Zr₃InN(11-20) (No. 167)
functional: an ML model of the study of adsorption in HSE06 (starting from r2SCAN's structures)
CO adsorption energy (HSE06): -2.8 eV

Ca3NbPd12 (P4/mmm), (102) surface
functional: ML-RPBE
DFT-RPBE COOH adsorption energy: -1.3 eV

KV4S8 (R3m), (11-23) surface
functional: ML-RPBE
DFT-RPBE CO adsorption energy: -0.5 eV

MnZn₃Ga₃Si₃(01-15) (No. 160)
functional: an ML model of the study of adsorption in HSE06+D4 (starting from r2SCAN's structures)
energy of adsorption of sulfur from D4-corrected HSE06: -1.3 eV

SrGaGe(10-14) (No. 194)
functional: ML-RPBE
DFT-RPBE OH adsorption energy: -1.1 eV

UIrGa(10-10) (No. 189)
functional: ML-RPBE
ΔE_N (RPBE): -1.6 eV

CuMgSn₂(10-12) (No. 164)
functional: ML-r2SCAN
r²SCAN adsorption energy of F: -1.7 eV

Ti5Ga2C3 (R-3m), (0001) surface
functional: ML-r2SCAN
r2SCAN-calculated adsorption energy E_ads for H₂O: -1.5 eV

Hf₅Ni₃(221) (No. 65)
functional: ML-RPBE
DFT-RPBE COOH adsorption energy: -2.3 eV

ScPd₂Ge₂(001) (No. 139)
functional: an ML model of the study of adsorption in HSE06+D4 (starting from r2SCAN+rVV10's structures)
energy of adsorption of sulfur from D4-corrected HSE06: -2.0 eV

Co₃Ru(20-21) (No. 187)
functional: ML-r2SCAN
r²SCAN adsorption energy of F: -0.9 eV

Bi₁₁Te₃O₁₈(10-10) (No. 147)
functional: ML-RPBE
ΔE_C (RPBE): 4.1 eV